Estimated by a model fitted to DFT

Crystal & Space group & System & Functional & Result \\
\hline
boron nitride & No. 216 & O-Ni pair (O_{N}–Ni_{i}) & estimated HSE06 hybrid DFT & binding energy for O_{N}^× + Ni_{i}^× -> (O_{N}–Ni_{i})^× (positive means attraction) 1.82 eV \\
aluminium arsenide & - & Na-H pair (Na_{Al}–H_{i}) & ML-estimated HSE06 hybrid DFT & binding energy for Na_{Al}^× + H_{i}^• -> (Na_{Al}–H_{i})^• (positive means attraction) 0.86 eV \\
hafnium zirconate & No. 7 & F-Si pair (F_{O}–Si_{Hf}), alloy in an ordered configuration & ML-predicted HSE06 hybrid DFT & binding energy for neutral defects (positive means attraction) 0.8 eV \\
sphalerite (zinc monosulfide) & - & Si-Cr pair (Si_{S}–Cr_{i}) & ML-predicted HSE06 hybrid DFT & binding energy for Si_{S}′′ + Cr_{i}^× -> (Si_{S}–Cr_{i})′′ (positive means attraction) 0.67 eV \\
indium gallium zinc oxide & No. 10 & K-Li pair (K_{In}–Li_{Zn}), alloy in an ordered configuration & surrogate HSE06 hybrid DFT & binding energy for K_{In}′′ + Li_{Zn}′ -> (K_{In}–Li_{Zn})′′′ (positive means attraction) -0.67 eV \\
β-Ga2O3 & C2/m & Mo on Ga's site next to S on O's site & estimated HSE06 hybrid DFT & binding energy for Mo_{Ga}^× + S_{O}^× -> (Mo_{Ga}–S_{O})^× (positive means attraction) 0.06 eV \\
cubic boron monoarsenide & No. 216 & Mg-O pair (Mg_{B}–O_{As}) & ML-estimated HSE06 hybrid DFT & binding energy for Mg_{B}′ + O_{As}^• -> (Mg_{B}–O_{As})^× (positive means attraction) 2.4 eV \\
4H-carborundum & - & B-Ni pair (B_{C}–Ni_{i}) & ML-estimated HSE06 hybrid DFT & binding energy for B_{C}′ + Ni_{i}^× -> (B_{C}–Ni_{i})′ (positive means attraction) 0.47 eV \\
monoclinic hafnium(IV) oxide & No. 14 & As-Co pair (As_{O}–Co_{i}) & estimated HSE06 hybrid DFT & binding energy for neutral defects (positive means attraction) 2.55 eV \\
monoclinic zirconium(IV) oxide & No. 14 & N-Sn pair (N_{O}–Sn_{Zr}) & ML-predicted HSE06 hybrid DFT & binding energy for neutral defects (positive means attraction) 0.37 eV \\
carbon & No. 227 & Ge-Cl pair (Ge_{C}–Cl_{i}) & ML-estimated HSE06 hybrid DFT & binding energy for Fermi energy at the conduction band edge (positive means attraction) 0.51 eV \\
gallium monoarsenide & - & Ga-Ni pair (Ga_{As}–Ni_{Ga}) & ML-HSE06 hybrid DFT & binding energy for neutral defects (positive means attraction) 0.98 eV \\
beta-trisilicon tetranitride & - & B-Zr pair (B_{Si}–Zr_{Si}) & ML-predicted HSE06 hybrid DFT & binding energy for Fermi energy at mid-gap (positive means attraction) 0.35 eV \\
alpha-Al2O3 & R-3c & Si on Al's site next to interstitial Li & surrogate HSE06 hybrid DFT & binding energy for Si_{Al}′ + Li_{i}′ -> (Si_{Al}–Li_{i})′′ (positive means attraction) 2.24 eV \\
cubic diindium trioxide & - & Fe-Fe pair (Fe_{In}–Fe_{i}) & estimated HSE06 hybrid DFT & binding energy for Fe_{In}′ + Fe_{i}^• -> (Fe_{In}–Fe_{i})^× (positive means attraction) 1.02 eV \\
gallium monophosphide & - & K-Zn pair (K_{Ga}–Zn_{Ga}) & ML-estimated HSE06 hybrid DFT & binding energy for K_{Ga}′ + Zn_{Ga}′ -> (K_{Ga}–Zn_{Ga})′′ (positive means attraction) -0.05 eV \\
gallium mononitride & - & Cl-Ga pair (Cl_{i}–Ga_{i}) & ML-HSE06 hybrid DFT & binding energy for Cl_{i}′ + Ga_{i}^• -> (Cl_{i}–Ga_{i})^× (positive means attraction) 1.29 eV \\
tetragonal SrTiO3 & I4/mcm & Al on Ti's site next to Mo on Sr's site & ML-estimated HSE06 hybrid DFT & binding energy for Al_{Ti}′ + Mo_{Sr}′ -> (Al_{Ti}–Mo_{Sr})′′ (positive means attraction) -0.03 eV \\
zinc monoxide & - & Br-vacancy pair (Br_{O}–Vac_{Zn}) & ML-HSE06 hybrid DFT & binding energy for neutral defects (positive means attraction) 3.76 eV \\
2H-moly disulfide & - & Cl-La pair (Cl_{S}–La_{Mo}) & ML-HSE06 hybrid DFT & binding energy for Cl_{S}^• + La_{Mo}′ -> (Cl_{S}–La_{Mo})^× (positive means attraction) 0.92 eV \\
diamond-cubic Ge & Fd-3m & C on Ge's site next to interstitial Cu & ML-HSE06 hybrid DFT & binding energy for neutral defects (positive means attraction) 0.03 eV \\
ZrSiO4 & I41/amd & vacancy of O next to interstitial Co & estimated HSE06 hybrid DFT & binding energy for neutral defects (positive means attraction) 1.38 eV \\
aluminium nitride & - & C-Fe pair (C_{N}–Fe_{Al}) & ML-predicted HSE06 hybrid DFT & binding energy for Fermi energy at the valence band edge (positive means attraction) 1.23 eV \\
red copper oxide & No. 224 & Si-Cl pair (Si_{Cu}–Cl_{i}) & ML-estimated HSE06 hybrid DFT & binding energy for neutral defects (positive means attraction) 1.59 eV \\
anatase TiO2 & I41/amd & Cl on O's site next to Fe on Ti's site & ML-predicted HSE06 hybrid DFT & binding energy for neutral defects (positive means attraction) 2.57 eV \\
zinc-blende SiGe & F-43m & Bi on Si's site next to interstitial H, an ordered alloy & ML-estimated HSE06 hybrid DFT & binding energy for neutral defects (positive means attraction) 1.62 eV \\
hafnium(IV) silicate & No. 141 & Be-Sc pair (Be_{Si}–Sc_{Si}) & ML-predicted HSE06 hybrid DFT & binding energy for Be_{Si}^• + Sc_{Si}^× -> (Be_{Si}–Sc_{Si})^• (positive means attraction) 1.2 eV \\
hexagonal lanthanum sesquioxide & - & Cl-Nb pair (Cl_{O}–Nb_{La}) & ML-HSE06 hybrid DFT & binding energy for Cl_{O}^× + Nb_{La}′′ -> (Cl_{O}–Nb_{La})′′ (positive means attraction) 1.09 eV \\
rutile tin(IV) oxide & - & Ta-Mn pair (Ta_{Sn}–Mn_{i}) & ML-predicted HSE06 hybrid DFT & binding energy for Ta_{Sn}^• + Mn_{i}^•• -> (Ta_{Sn}–Mn_{i})^••• (positive means attraction) -0.65 eV \\
cubic Sc2O3 & Ia-3 & Re on Sc's site next to Zn on Sc's site & ML-predicted HSE06 hybrid DFT & binding energy for Re_{Sc}^× + Zn_{Sc}′ -> (Re_{Sc}–Zn_{Sc})′ (positive means attraction) 0.31 eV \\
2H-tungsten(IV) selenide & - & Re-Zn pair (Re_{W}–Zn_{W}) & surrogate HSE06 hybrid DFT & binding energy for Re_{W}^• + Zn_{W}′ -> (Re_{W}–Zn_{W})^× (positive means attraction) 0.64 eV \\
zinc telluride & - & C-O pair (C_{Te}–O_{i}) & ML-HSE06 hybrid DFT & binding energy for C_{Te}^× + O_{i}^× -> (C_{Te}–O_{i})^× (positive means attraction) 1.05 eV \\